Estimated by a model fitted to DFT

| crystal | functional | remark | work of separation [J m⁻²] |
|---|---|---|---|
| cubic HfRu (111)/cubic YB12 (111) stack | surrogate r2SCAN+rVV10 | - | 5.24 |
| P4/mmm CuAu(110) on Pm-3m ScPt3(110) | surrogate r2SCAN+rVV10 | - | 3.51 |
| cubic CoAl (110)/orthorhombic Ag2BaSnS4 (001) stack | surrogate r2SCAN+rVV10 | this method failed a lab check: work of separation | 1.51 |
| C2/m Ti8Se3(001) on Fm-3m Ni(100) | surrogate r2SCAN+rVV10 | - | 4.26 |